These calculated values have been blurred a little, so none is exact.

The double acceptor level (1-/2-) above E_v for B on Ga's site next to Cu on Ga's site in zinc-blende GaAs (F-43m), according to approximate r²SCAN, is 0.6 eV.
For the upper-bound migration barrier for 3D percolation for K migration by the interstitial mechanism in AlN (P63mc, wurtzite, charge +1) (remark: r2SCAN's barrier changed by +0.34 eV from the smaller supercell to the larger, so it may not be converged in the cell's size), the approximate r²SCAN value is about 2.54 eV.
The short answer is that the approximate PBE0 donor level (1+/0) above E_v for V_Si-H_i in HfSiO4 (I41/amd) (remark: the host may rearrange around v_Si–H_i(+1); the host may rearrange around v_Si–H_i(0)) is 2.0 eV.
[approximate r²SCAN] The lowest obtained energy ΔE_min at 4.89 Å defect spacing and charge -3, measured from the closest-pair configuration for F_O-V_Hf in zircon-type HfSiO4 is 1.2 eV.
Going by approximate r²SCAN with HSE06 band edges, the Schottky barrier to the valence band for BeTe (001) covered by C49-TiSi2 (remark: this method failed a lab check: a barrier's change between two contacts on one III–V crystal; this method failed a lab check: a barrier's change between two nitrides or other such compounds on Si or Ge) should be 0.99 eV.
